Surrogate-model predictions

[ML-predicted r2SCAN+rVV10] P63/mmc Co(10-10) on Cmcm CsCuO(110) (remark: this method failed a lab check: work of separation): W_sep = 0.49 J/m²
[ML-predicted r2SCAN+rVV10] NdSF(001) with an indium(101) overlayer (remark: this method failed a lab check: work of separation): W_sep = 0.56 J/m²
[ML-predicted r2SCAN+rVV10] Pnma IrGe(001) on P63/mmc AuSn(0001): W_sep = 2.18 J/m²
[ML-predicted r2SCAN+rVV10] indium(101) with a zirconium monotelluride (101̄1) overlayer: W_sep = 1.71 J/m²
[ML-predicted r2SCAN+rVV10] silver selenate (011) with a silver(100) overlayer (remark: this method failed a lab check: work of separation): W_sep = 1.22 J/m²
[ML-predicted r2SCAN+rVV10] RbSmSe₂(101̄1) with a nickel monosilicide (001) overlayer (remark: this method failed a lab check: work of separation): W_sep = 0.77 J/m²
[ML-predicted r2SCAN+rVV10] cadmium chloride (0001) with a dimolybdenum nitride (100) overlayer (remark: this method failed a lab check: work of separation): W_sep = 0.43 J/m²
[ML-predicted r2SCAN+rVV10] lithium bromide (100) with a BaNb₇O₉(001) overlayer (remark: this method failed a lab check: work of separation): W_sep = 0.6 J/m²
[ML-predicted r2SCAN+rVV10] Pm-3m FeRh(110) on Fm-3m NaBr(100) (remark: this method failed a lab check: work of separation): W_sep = 0.7 J/m²
[ML-predicted r2SCAN+rVV10] nickel(111) in contact with wolframite-structured magnesium tungstate (1̄11) (remark: this method failed a lab check: a work of adhesion's change between two substrates): W_sep = 1.1 J/m²
[ML-predicted r2SCAN+rVV10] dihafnium sulfide (0001) with a divanadium carbide (010) overlayer: W_sep = 4.66 J/m²
[ML-predicted r2SCAN+rVV10] titanium(0001) with a Zr₂Ni(211) overlayer: W_sep = 3.96 J/m²
[ML-predicted r2SCAN+rVV10] niobium digermanide (101̄0) with a LaCd(110) overlayer: W_sep = 2.58 J/m²
[ML-predicted r2SCAN+rVV10] strontium oxide (100) with a hafnium monosilicide (110) overlayer (remark: this method failed a lab check: work of separation): W_sep = 1.08 J/m²
[ML-predicted r2SCAN+rVV10] rhodium(111) with a NdPt₂(111) overlayer: W_sep = 4.1 J/m²
[ML-predicted r2SCAN+rVV10] lead(100) with a terbium arsenide (100) overlayer: W_sep = 0.68 J/m²